BaIn2Se4 in Fddd, #70, hydrogen in an interstitial position, at the allowed chemical potentials that minimize its formation energy | ML-r2SCAN+rVV10 with HSE06 band edges (remark: further charges may be stable) | midgap formation energy: 1.6 eV
Pr6RuBr10 in P-1, #2 | ML-r2SCAN+rVV10 | bulk modulus: 20 GPa
Ac2TlIn (1 1 0) surface in Fm-3m, #225 | ML-r2SCAN meta-GGA | work function φ: 3.1 eV
amorphous Sn0.8Ta0.2O2.1 on Si | ML-r2SCAN with hybrid band edges (remark: a learned potential made the glass; this method failed a lab check) | ΔE_c (Sn0.8Ta0.2O2.1 relative to Si): -0.8 eV
Na2LaAlS4 in I-42m, #121, lithium atom occupying a lanthanum lattice site, at the allowed chemical potentials that minimize its formation energy | ML-r2SCAN with HSE06 band edges (remark: further charges may be stable) | midgap formation energy: 0.9 eV
amorphous Zr27P18Se55 (at.%, 2.576 g/cc) | ML-r2SCAN+rVV10 (remark: a learned potential made the glass) | ΔE_form: -0.8 eV per atom
NiAl(110) on TiO2-ended BaTiO3(001) (cubic perovskite structure) | ML-r2SCAN+rVV10 (remark: this method failed a lab check) | W_sep: 1.5 J m-2
Ca2Ta3N6 in P-31m, #162 | ML-r2SCAN meta-GGA | ΔE_f: -1.3 eV per atom
Hg2SnS4 in Pnma, #62 | ML-r2SCAN+rVV10 | bulk modulus: 33 GPa
U2AlC2 in I4/mmm, #139 | ML-r2SCAN meta-GGA | room-temperature resistivity: 52 μΩ-cm
Al0.25Ga0.75As0.8125Sb0.1875/AlAs on GaAs(001) | ML-HSE06 with spin–orbit coupling (remark: this method failed a lab check) | VBM of Al0.25Ga0.75As0.8125Sb0.1875 relative to AlAs: 0.8 eV
Co3Fe–a-SiO2 interface | ML-r2SCAN meta-GGA (remark: a learned potential made the glass) | unrelaxed work of separation: 1.1 J m-2
film of ZrSi(001) (Cmcm) on MgIn2S4(100) (Fd-3m) | ML-r2SCAN+rVV10 with HSE06 band edges (remark: this method failed a lab check) | electron barrier height: 0.3 eV
Zn2Ti3O8 in R-3m | ML-HSE06 hybrid DFT | predicted E_gap: 3.8 eV
La0.5Bi0.5InO3–PbSnO3 heterointerface, strained to GdScO3 (001) | an ML model of a dielectric-dependent hybrid with spin–orbit coupling (remark: this method failed a lab check) | CBM of PbSnO3 relative to La0.5Bi0.5InO3: -1.1 eV
1L HfS2 supported on Mg(10-10) | ML-r2SCAN+rVV10 | unrelaxed work of separation W_sep: 0.8 J m-2